Zn₃Pd₂Rh intermetallic (space group Pmma) was studied in ML-r2SCAN, where its density of states at the Fermi level equals 0.213 per eV per atom.
Within ML-r2SCAN, MnYAl₄ intermetallic (space group P4/mmm) is found to have a universal anisotropy index A^U of 0.67.
ZrFeRuSi (space group F-43m) was studied in ML-r2SCAN, where its characteristic Debye temperature Θ equals 510 K.
Within ML-r2SCAN, La₂Hf₆GaRu₃ intermetallic (space group C2/m) is found to have a root-mean-square Fermi velocity of 2.76 ×10⁵ m/s.